A fitted model's guesses for possibly hypothetical materials.

ML-r2SCAN+rVV10 run on Pm-3m NdHg(100) on Pbca HfO2(010) (remark: this method failed a lab check) finished: work of separation W_sep = 2.50 J/m^2
ML-r2SCAN+rVV10 run on Ta2C(0001) covered by ZrSi2(001) (remark: this method failed a lab check) finished: work of separation W_sep = 4.30 J/m^2
ML-r2SCAN+rVV10 run on ZnSb2O6(101) covered by CdZnTe2(112) [zincblende (110)] (remark: this method failed a lab check) finished: work of separation W_sep = 0.80 J/m^2
ML-r2SCAN+rVV10 run on Al5C3N(0001) covered by KErTe2(10-14) (remark: this method failed a lab check) finished: work of separation W_sep = 0.50 J/m^2
ML-r2SCAN+rVV10 run on TiC(100) covered by Ni2Ge(001) (remark: this method failed a lab check) finished: work of separation W_sep = 3.00 J/m^2
ML-r2SCAN+rVV10 run on Cr2AlC(0001) covered by body-centered cubic W(100) (remark: this method failed a lab check) finished: work of separation W_sep = 5.61 J/m^2
ML-r2SCAN+rVV10 run on HfSi2(010) covered by ScVO4(101) (remark: this method failed a lab check) finished: work of separation W_sep = 1.92 J/m^2
ML-r2SCAN+rVV10 run on In2Si2O7(010) covered by Bi(0001) (remark: this method failed a lab check) finished: work of separation W_sep = 0.75 J/m^2
ML-r2SCAN+rVV10 run on NbTe2(20-1) covered by Be(0001) (remark: this method failed a lab check) finished: work of separation W_sep = 0.61 J/m^2
ML-r2SCAN+rVV10 run on Pnma SrCO3(101) on Fd-3m Gd2Ti2O7(100) (remark: this method failed a lab check) finished: work of separation W_sep = 1.06 J/m^2
ML-r2SCAN+rVV10 run on Cu2HgSiTe4(001) covered by LaPb3(100) (remark: this method failed a lab check) finished: work of separation W_sep = 1.20 J/m^2
ML-r2SCAN+rVV10 run on TiNiSn(100) covered by AuSn(10-10) (remark: this method failed a lab check) finished: work of separation W_sep = 2.20 J/m^2
ML-r2SCAN+rVV10 run on P-3m1 CaCd2As2(0001) on I41/a CaWO4(001) (remark: this method failed a lab check) finished: work of separation W_sep = 0.46 J/m^2
ML-r2SCAN+rVV10 run on Hf3Al3C5(0001) covered by NiSi2(111) (remark: this method failed a lab check) finished: work of separation W_sep = 2.68 J/m^2
ML-r2SCAN+rVV10 run on PaAs(100) covered by CoAl(100) (remark: this method failed a lab check) finished: work of separation W_sep = 4.44 J/m^2
ML-r2SCAN+rVV10 run on R-3m Bi4Se3(0001) on I-42d CuGaS2(110) (remark: this method failed a lab check) finished: work of separation W_sep = 0.31 J/m^2
ML-r2SCAN+rVV10 run on AlP(110) covered by cubic CdS(110) (remark: this method failed a lab check) finished: work of separation W_sep = 1.44 J/m^2
ML-r2SCAN+rVV10 run on Hf2Si(001) covered by TaS2(0001) (remark: this method failed a lab check) finished: work of separation W_sep = 3.26 J/m^2
ML-r2SCAN+rVV10 run on Zr5Te4(100) covered by TiTe2(0001) (remark: this method failed a lab check) finished: work of separation W_sep = 0.52 J/m^2
ML-r2SCAN+rVV10 run on Bi2O2S(021) covered by LuMg(100) (remark: this method failed a lab check) finished: work of separation W_sep = 3.97 J/m^2
ML-r2SCAN+rVV10 run on F-43m SiC(110) on P63/mmc MoSe2(0001) (remark: this method failed a lab check) finished: work of separation W_sep = 0.39 J/m^2
ML-r2SCAN+rVV10 run on R-3c IrF3(10-14) on Fm-3m La(111), fit 2 (remark: this method failed a lab check) finished: work of separation W_sep = 4.97 J/m^2
ML-r2SCAN+rVV10 run on Pmmn Cu3Sn(001) on Fd-3m N(110) (remark: this method failed a lab check) finished: work of separation W_sep = 0.32 J/m^2
ML-r2SCAN+rVV10 run on ZrS(001) covered by YMg(111) (remark: this method failed a lab check) finished: work of separation W_sep = 1.62 J/m^2
ML-r2SCAN+rVV10 run on Im-3m Li(110) on Pnma LaYO3(100) (remark: this method failed a lab check) finished: work of separation W_sep = 1.17 J/m^2
ML-r2SCAN+rVV10 run on TbTe(100) covered by Rb2Te(111) (remark: this method failed a lab check) finished: work of separation W_sep = 0.33 J/m^2
ML-r2SCAN+rVV10 run on CsICl2(0001) covered by PtSe2(0001), coincidence cell 4 (remark: this method failed a lab check) finished: work of separation W_sep = 0.20 J/m^2
ML-r2SCAN+rVV10 run on P-421m BaTe3(100) on R-3 CrCl3(0001) (remark: this method failed a lab check) finished: work of separation W_sep = 0.17 J/m^2
ML-r2SCAN+rVV10 run on Cu(100) covered by YNi2(100) (remark: this method failed a lab check) finished: work of separation W_sep = 3.21 J/m^2
ML-r2SCAN+rVV10 run on Cu2HgGeS4(110) covered by FeB(001) (remark: this method failed a lab check) finished: work of separation W_sep = 1.63 J/m^2
ML-r2SCAN+rVV10 run on Na2Se(110) covered by Zn3P2(100) (remark: this method failed a lab check) finished: work of separation W_sep = 0.80 J/m^2
ML-r2SCAN+rVV10 run on Zn2V2O7(110) covered by LaOF(001), coincidence cell 2 (remark: this method failed a lab check) finished: work of separation W_sep = 1.27 J/m^2